Estimates for ideal, clean interfaces

- Tl(10-11) grown on Sn(110): ML-estimated r2SCAN+rVV10 work of separation 0.99 J/m²
- Pbcn V2C(110) on P63/mmc Hf2S(0001): ML-estimated r2SCAN+rVV10 work of separation 4.22 J/m²
- K(110) bonded to WSi2(110): ML-estimated r2SCAN+rVV10 (remark: this method has passed no lab check, and failed one on pairs that react) work of separation 1.03 J/m²
- V3Sb(110) grown on In4Se3(010): ML-estimated r2SCAN+rVV10 (remark: this method failed a lab check: work of separation) work of separation 2.28 J/m²